Pr4N3 (R-3m), neutral N vacancy, N-rich by ML-r2SCAN meta-GGA -> energy of formation 3.7 eV
Ti$_6$Si$_7$O$_{26}$ (P$\bar{4}$2$_1$m, No. 113) by ML-HSE06, on the structure from r2SCAN -> HSE06 electronic dielectric constant 3.7
Y$_2$Mg$_7$Ta$_7$Te$_{14}$S$_3$ (P6$_3$mc, No. 186) by ML-r2SCAN meta-GGA -> K$_0$ 72 GPa
C-type Lu$_2$Si$_2$O$_7$, N$_\text{O}$ defect, defect formation energy minimized over growth conditions by ML-r2SCAN with HSE06 band edges (remark: further charges may be stable) -> defect formation energy E^f for a mid-gap Fermi level 1.8 eV
Ru(10$\bar{1}$1)/1L-SnS$_2$ junction by ML-r2SCAN+rVV10 with HSE06 band edges (remark: this method failed a lab check) -> Schottky barrier Φ$_n$ 0.8 eV
amorphous SiO2/HfO2 with an oxide layer of 75% Ga and 25% La by ML-r2SCAN meta-GGA (remark: a learned potential made the glass; this method failed a lab check; the HfO2 is largely crystalline) -> V$_{th}$ shift -0.15 V
non-crystalline Se$_{45}$Te$_{33}$As$_{22}$ by ML-r2SCAN with HSE06's shift (remark: a learned potential made the glass; this method failed a lab check) -> predicted Tauc-plot optical bandgap 1.0 eV
BiGaO$_3$ (P2$_1$/m, No. 11) by ML-r2SCAN+rVV10 -> formation energy per atom -1.7 eV atom⁻¹
Co$_2$RhMg$_3$ (Cmmm, No. 65) by ML-r2SCAN meta-GGA -> unscreened plasma frequency 3.9 eV
Sr$_x$Ca$_{1-x}$SnO$_3$ (x = 0.5)/Ba$_{0.5}$Pb$_{0.5}$Sn$_{0.25}$Ti$_{0.75}$O$_3$ interface, coherently strained to (001)-oriented SrTiO$_3$ by an ML model of a dielectric-dependent hybrid + spin-orbit coupling (remark: this method failed a lab check) -> CBM of Ba$_{0.5}$Pb$_{0.5}$Sn$_{0.25}$Ti$_{0.75}$O$_3$ relative to Sr$_{0.5}$Ca$_{0.5}$SnO$_3$ -0.7 eV
ScRh$_2$Pb (Fm$\bar{3}$m, No. 225), (100) surface by ML-r2SCAN meta-GGA -> electron work function 3.9 eV
non-crystalline Al$_{0.68}$Ge$_{0.29}$Y$_{0.03}$O$_{1.2}$N$_{0.3}$ by ML-r2SCAN meta-GGA (remark: a learned potential made the glass) -> formation energy per atom (ΔE$_f$) -2.4 eV atom⁻¹
Pb$_3$SnRu$_4$C$_{14}$ (R$\bar{3}$m, No. 166) by ML-r2SCAN+U -> G 88 GPa
non-crystalline GeO$_2$-TiO$_2$-Y$_2$O$_3$-La$_2$O$_3$ (molar ratio 44.6:41.1:11.4:2.9) by ML-r2SCAN meta-GGA (remark: a learned potential made the glass) -> ε$_s$ 16
Mg-terminated MgB$_2$(0001) (aluminium diboride type)/Cr(110) interface by ML-r2SCAN+rVV10 (remark: this method failed a lab check) -> interfacial cleavage energy 3.0 J/m²
CuZn(110)/1L-ZrS$_3$ junction by ML-r2SCAN+rVV10 -> rigid work of separation 0.7 J/m²
Hf$_2$Au/SiGe(110) by ML-r2SCAN meta-GGA -> interface energy per unit area 0.4 J/m²
ZnS$_{1-x}$Se$_x$ (x = 0.6875)/Si$_{1-x}$Ge$_x$ (x = 0.59375) interface, coherently strained to (001)-oriented Si$_{0.75}$Ge$_{0.25}$ by ML-HSE06 + spin-orbit coupling (remark: this method failed a lab check) -> CBM of Si$_{0.40625}$Ge$_{0.59375}$ relative to ZnS$_{0.3125}$Se$_{0.6875}$ -0.1 eV
cubic InAs(110)/monoclinic Pb$_2$O$_3$(100) interface by ML-r2SCAN+rVV10 (remark: this method failed a lab check) -> work of separation (WoS) 0.9 J/m²
non-crystalline S$_{49}$Se$_{26}$As$_{25}$ by ML-r2SCAN with HSE06's shift (remark: a learned potential made the glass; this method failed a lab check) -> predicted Tauc-plot optical bandgap 1.9 eV
cubic ScN(100)/orthorhombic Sr$_3$P$_4$(100) interface, coincidence cell 3 by ML-r2SCAN+rVV10 (remark: this method failed a lab check) -> work of separation (WoS) 0.7 J/m²
Fe$_3$Cu$_2$ (P$\bar{6}$m2, No. 187) by ML-r2SCAN meta-GGA -> G 58 GPa
non-crystalline ZrO$_2$-Y$_2$O$_3$-TiO$_2$-SiO$_2$ (molar ratio 76.2:10.5:7.7:5.5) by ML-r2SCAN with HSE06's shift (remark: a learned potential made the glass; this method failed a lab check) -> predicted Tauc-plot optical bandgap 4.7 eV
BaMgAg$_2$Al (Pm$\bar{3}$m, No. 221) by ML-r2SCAN meta-GGA -> K$_0$ 47 GPa
Al4Si2As4Se3S2 (P-1), (2-10) surface by ML-r2SCAN+rVV10 -> ionization potential (IP) 5.6 eV
LuSc$_3$S$_6$ (R3m, No. 160) by ML-r2SCAN meta-GGA -> K$_0$ 64 GPa
ordered Nd$_2$Se$_{2.625}$S$_{0.375}$ (P$\bar{1}$, No. 2), Cl$_\text{i}$ defect by an ML model of the study of a defect (r2SCAN+rVV10, against HSE06's band edges) (remark: further charges may be stable) -> defect formation enthalpy at mid-gap E$_F$ under the growth conditions most favourable to the defect 1.2 eV
Ca3HfZr4N8 (R-3m) by ML-r2SCAN meta-GGA -> unscreened plasma frequency 4.6 eV
LaY$_3$Zn$_8$Si$_8$ (P6$_3$/mmc, No. 194), (21$\bar{3}$0) surface by ML-r2SCAN meta-GGA -> electron work function 4.0 eV
rhombohedral Th$_3$N$_4$(0001)/rhombohedral CuInO$_2$(01$\bar{1}$2) interface by ML-r2SCAN+rVV10 (remark: this method failed a lab check) -> work of separation (WoS) 1.5 J/m²
PbUO$_4$ (Pbcm, No. 57) by ML-HSE06 hybrid DFT -> optical dielectric constant 5.0
monolayer WSSe (Se side down) on Mg(0001) by ML-r2SCAN+rVV10 with HSE06 band edges (remark: this method failed a lab check) -> Schottky barrier Φ$_n$ 0.7 eV